Estimated by a model fitted to DFT

bixbyite In2O3, single Na interstitial adjacent to Re on the In sublattice by estimated HSE06 => charge-conserving binding energy for Re_In(+1) + Na_i(+1) + e⁻ → Re_In–Na_i(+1) -0.16 eV
bixbyite Y2O3, Zn_Y substitutional defect as a nearest neighbour of the Mg-on-Y substitution by ML-estimated HSE06 (remark: shallow levels aren't counted) => transition level below conduction band (+1/0) 4.8 eV
wurtzite BeO, first-neighbour pair formed by a single N interstitial and Nb at a site normally held by Be by estimated HSE06 (remark: shallow levels aren't counted) => energy of the +5/+4 transition below the conduction band bottom 9.51 eV
β-Ga2O3, Ag on Ga's site next to Nb on Ga's site by ML-HSE06 (remark: shallow levels aren't counted) => (0/-1) level measured from the valence band maximum 3.64 eV
hexagonal La2O3, Lu interstitial carrying total charge +3 by ML-predicted HSE06 => long-range migration barrier 1.51 eV
theta-Al2O3 (C2/m), nearest-neighbour pair of the Nb-on-Al substitution and a vacancy on the O sublattice by estimated HSE06 => fixed-charge binding energy for Nb_Al(-1) + v_O(-1) → Nb_Al–v_O(-2) 1.5 eV
monoclinic HfO2 (P21/c), substitutional phosphorus on the hafnium sublattice beside calcium replacing a hafnium atom by estimated HSE06 => binding energy for Ca_Hf(0) + P_Hf(+1) + h⁺ → Ca_Hf–P_Hf(+2) 1.17 eV
SiC (P63mc), Nb on the C site paired with a C vacancy with charge -1, 4H by surrogate r2SCAN => long-range migration barrier 4.87 eV
WS2, Mo_i in the +3 charge state, bulk 2H by surrogate r2SCAN => hopping barrier for long-range diffusion 1.51 eV
rock-salt MgO, Mn_Mg bound to a nearest-neighbour Mg vacancy, q = -1 by ML-HSE06 => migration barrier 2.26 eV
h-BN (P63/mmc), Ga_B-Be_i pair by ML-HSE06 (remark: shallow levels aren't counted) => position of the +2/+1 level above the VBM 2.15 eV
wurtzite AlN (P63mc), As_N-Be_i pair by ML-HSE06 => pair binding energy at total charge +2 0.39 eV